Values estimated by a neural network for possibly hypothetical materials (not simulated directly).

Q: What does ML-DFT (r2SCAN) give for TaHf on amorphous SiO2 (remark: a learned potential made the glass)?
A: The W_sep (unrelaxed) is 3.1 J m-2.

Q: What does ML-DFT (r2SCAN) give for Zn3Y on amorphous ZrO2 (remark: a learned potential made the glass)?
A: The W_sep (unrelaxed) is 2.6 J m-2.